Estimates, from a fitted model

Columns: ML-estimated band gap [eV]; ML-estimated heat of formation [eV/atom]; ML-estimated shear modulus [GPa]; ML-estimated volume per atom [Å³]
InCuSe₁.₁₉S₀.₈₁ | 1.1, -0.56, 23.6, 22.9
TlBi₀.₀₅Sb₀.₉₅P₂Se₆ | 1.6, -0.25, 11.0, 26.8
Eu₀.₄Gd₁.₆O₃ | 3.9, -3.74, 61, 15.30
NiWN2 | 0.8, -0.29, 126, 9.61
HgAg2SiO4 | 2.2, -1.30, 15.8, 13.99
Sr₃Ag₂S₄ | 2.6, -1.63, 28.6, 24.0
Pb0.96Sr0.04S | 0.51, -0.56, 29.7, 26.3
Cs₂AgBiI₄.₂Br₁.₈ | 2.0, -1.05, 8.1, 41.1
Y₃B(SO)₃ | 2.7, -2.88, 44.1, 16.72
ZnS0.1Se0.9 [F-43m] | 2.7, -0.88, 29.4, 22.4
Ba₂Na₃GdBr₈Cl₂ | 5.1, -2.26, 9.7, 30.7
Al₃GaWO₉ | 4.3, -2.84, 98, 10.21
LiNb₃Bi₃.₈Sb₀.₂O₁₂ | 3.1, -2.11, 44.5, 13.58
ZnBiO₂Cl₀.₉₆I₀.₀₄ | 3.1, -1.45, 23.4, 17.92
Cd₀.₉Zn₀.₁TeAs₀.₀₁ | 1.5, -0.50, 14.7, 32.8
Eu₂FeClO₃ [P4/nmm] | 1.6, -2.77, 40.2, 15.70
Zr₀.₈Ru₀.₂O₂ | 2.1, -3.26, 81, 11.26
Ca₀.₉₇Mg₀.₀₃Ga₂SiS₆ | 3.6, -1.23, 23.1, 21.4
AgCu₃S₂ [C2/m] | 1.4, -0.22, 21.4, 16.54
Y₀.₉₄Lu₀.₀₆TaO₄ | 5.0, -3.58, 78, 12.25
Ho₂Ti₀.₈Mn₁.₂O₇ | 2.1, -3.23, 92, 11.32
Bi7Cl11O5 | 3.2, -1.23, 18.8, 22.0
Y₂Mg₄As₄O₁₇ | 5.4, -2.57, 50, 12.47
ZnAgP₀.₈As₀.₂S₄ | 2.6, -0.48, 20.0, 20.9
CuGaSiSe₄ | 2.4, -0.59, 27.3, 22.7
NaTl(PS₃)₂ | 2.6, -0.55, 10.5, 23.9
Ag₂S₆SiGa₂ | 3.1, -0.72, 21.4, 21.0
Ga(ClO3)3 | 6.7, -0.38, 13.7, 14.46
As₂NdC₂ | 1.2, -0.23, 33.2, 18.61
Co₃Ge₁.₄S₂Si₀.₆ [R-3m] | 0.61, -0.46, 70, 13.77
Zn6S5F2 | 2.9, -1.32, 30.7, 17.84
Ba0.3ZnCd1.7WO6 | 3.4, -1.94, 46.8, 12.63